{"compound": "Gd3Si8Ir4Au", "space_group": "R-3m", "system": "neutral gadolinium monovacancy, Gd-rich conditions", "method": "ML-r2SCAN", "formation energy [eV]": 4.14}
{"compound": "Pd2InS4 (palladium indium sulfide)", "space_group": "I41/a", "system": "neutral sulfur monovacancy, S-rich conditions", "method": "ML-r2SCAN", "formation energy [eV]": 1.48}
{"compound": "WCrO6 (tungsten chromium oxide)", "space_group": "P21/c", "system": "neutral oxygen monovacancy, O-rich conditions", "method": "ML-r2SCAN", "formation energy [eV]": 1.99}
{"compound": "KNaAmTaO5", "space_group": "P4/nmm", "system": "neutral K vacancy, K-rich", "method": "ML-r2SCAN", "formation energy [eV]": 2.43}
{"compound": "ordered In0.8Ga0.2N", "space_group": "P-1", "system": "neutral nitrogen monovacancy, N-rich conditions", "method": "ML-r2SCAN", "formation energy [eV]": 0.35}
{"compound": "ZrCr2CoC2 (zirconium chromium cobalt carbide)", "space_group": "P63/mmc", "system": "neutral carbon monovacancy, C-rich conditions", "method": "ML-r2SCAN", "formation energy [eV]": 1.43}
{"compound": "Zr2SnN", "space_group": "P63/mmc", "system": "neutral N vacancy, N-rich", "method": "ML-r2SCAN", "formation energy [eV]": 3.99}
{"compound": "CuCd2FeS4 (copper cadmium iron sulfide)", "space_group": "I-42m", "system": "neutral copper monovacancy, Cu-rich conditions", "method": "ML-r2SCAN", "formation energy [eV]": 1.20}
{"compound": "La8PTe4S3", "space_group": "R-3m", "system": "neutral sulfur monovacancy, S-rich conditions", "method": "ML-r2SCAN+rVV10", "formation energy [eV]": 5.52}
{"compound": "Ta12Al3C8 (tantalum aluminum carbide)", "space_group": "P63/mcm", "system": "neutral aluminum monovacancy, Al-rich conditions", "method": "ML-r2SCAN", "formation energy [eV]": 2.35}
{"compound": "La2CuSi2", "space_group": "C2/m", "system": "neutral Si vacancy, Si-rich", "method": "ML-PBEsol", "formation energy [eV]": 2.08}
{"compound": "YTaIr2Sb2", "space_group": "I-42d", "system": "neutral Ta vacancy, Ta-rich", "method": "ML-r2SCAN", "formation energy [eV]": 3.70}
{"compound": "Zr2Si3Ni3B4N4", "space_group": "P3m1", "system": "neutral zirconium monovacancy, Zr-rich conditions", "method": "ML-r2SCAN", "formation energy [eV]": 4.41}
{"compound": "V4NiSnN4 (vanadium nickel tin nitride)", "space_group": "P4mm", "system": "neutral nitrogen monovacancy, N-rich conditions", "method": "ML-r2SCAN", "formation energy [eV]": 1.70}
{"compound": "LiCd2AlSe4", "space_group": "I-42m", "system": "neutral Cd vacancy, Cd-rich", "method": "ML-r2SCAN+rVV10", "formation energy [eV]": 3.87}
{"compound": "Na3SnBi2 intermetallic", "space_group": "Imma", "system": "neutral sodium monovacancy, Na-rich conditions", "method": "ML-r2SCAN+rVV10", "formation energy [eV]": 1.15}
{"compound": "magnetoplumbite-type CA6", "system": "neutral oxygen monovacancy, O-rich conditions", "method": "ML-HSE06", "formation energy [eV]": 6.69}
{"compound": "KSc2NbTe4O15", "space_group": "P2/c", "system": "neutral oxygen monovacancy, O-rich conditions", "method": "ML-r2SCAN", "formation energy [eV]": 2.43}
{"compound": "Nb2CoC (niobium cobalt carbide)", "space_group": "P63/mmc", "system": "neutral cobalt monovacancy, Co-rich conditions", "method": "ML-r2SCAN", "formation energy [eV]": 1.20}
{"compound": "TiCr2NiAs2 (titanium chromium nickel arsenide)", "space_group": "P63/mmc", "system": "neutral nickel monovacancy, Ni-rich conditions", "method": "ML-r2SCAN", "formation energy [eV]": 0.56}
{"compound": "SrRuVO6", "space_group": "P3", "system": "neutral O vacancy, O-rich", "method": "ML-r2SCAN", "formation energy [eV]": 2.66}
{"compound": "Cr9CuGe2", "space_group": "P-3c1", "system": "neutral Cu vacancy, Cu-rich", "method": "ML-r2SCAN", "formation energy [eV]": 1.46}
{"compound": "Al(SO4)F", "space_group": "C2/c", "system": "neutral fluorine monovacancy, F-rich conditions", "method": "ML-r2SCAN", "formation energy [eV]": 6.30}
{"compound": "Hf4FeCu3", "space_group": "I4/mmm", "system": "neutral Fe vacancy, Fe-rich", "method": "ML-r2SCAN", "formation energy [eV]": 1.66}